Estimates, from a fitted model

Columns: ML-estimated highest phonon frequency [cm⁻¹]; ML-estimated thermal conductivity [W/(m K)]; ML-estimated linear thermal expansion coefficient [10⁻⁶/K]
cubic Cd0.37Zn0.63Se (#216), 219 3.6 6.8
YH5S2O8, 2613 1.5 21.2
Sc6K4IF27, 631 1.8 14.5
TiCoF6, 663 2.2 22.9
RuOBr2, 655 3.1 25.6
Mn1.06Te0.58Se0.42, 224 1.9 6.6
Ni2As1.6P0.4S7, 550 2.9 14.2
CoTe0.92Se0.08, 256 10 14.0